According to an ML model of a dielectric-dependent hybrid+SOC, β-Al0.5In0.5GaO3/β-In0.5Ga1.5O3 on β-In0.25Ga1.75O3(−201) (remark: this method failed a lab check) has a valence band offset ΔEv (positive if lower in β-In0.5Ga1.5O3) of 0.07 eV. According to an ML model of a dielectric-dependent hybrid+SOC, the LaAlO3/BaSnO3 heterojunction, (001) orientation, at the in-plane lattice constant of La0.5Bi0.5AlO3 (remark: this method failed a lab check) has a valence band offset ΔEv (positive if lower in BaSnO3) of 0.60 eV. According to an ML model of a dielectric-dependent hybrid+SOC, the β-Ga2O3/β-(AlxGa1−x)2O3 (x = 0.75) heterojunction, (010) orientation, at the in-plane lattice constant of β-Ga2O3 (remark: this method failed a lab check) has a valence band offset ΔEv (positive if lower in β-Al1.5Ga0.5O3) of 0.13 eV. At the ML model of a dielectric-dependent hybrid+SOC level, the NaNbO3/SrHfxTi1−xO3 (x = 0.25) heterojunction, (001) orientation, at the in-plane lattice constant of K0.5Na0.5TaO3 (remark: this method failed a lab check) shows a valence band offset ΔEv (positive if lower in SrHf0.25Ti0.75O3) of -0.01 eV. At the ML model of a dielectric-dependent hybrid+SOC level, β-AlGaO3/β-Ga2O3 on β-Al0.5Ga1.5O3(010) (remark: this method failed a lab check) shows a valence band offset ΔEv (positive if lower in β-Ga2O3) of 0.00 eV. At the ML model of a dielectric-dependent hybrid+SOC level, the β-Sc1.5In0.25Lu0.25O3/β-(AlxGa1−x)2O3 (x = 0.125) heterojunction, (−201) orientation, at the in-plane lattice constant of β-Al0.25Ga1.75O3 (remark: this method failed a lab check) shows a valence band offset ΔEv (positive if lower in β-Al0.25Ga1.75O3) of 0.37 eV. At the ML model of a dielectric-dependent hybrid+SOC level, LaAl0.5Ga0.5O3/SrHfO3 on AgTaO3(001) (remark: this method failed a lab check) shows a valence band offset ΔEv (positive if lower in SrHfO3) of 0.48 eV. According to an ML model of a dielectric-dependent hybrid+SOC, LaScO3/BiAlO3 on LaGaO3(001) (remark: this method failed a lab check) has a valence band offset ΔEv (positive if lower in BiAlO3) of -0.59 eV.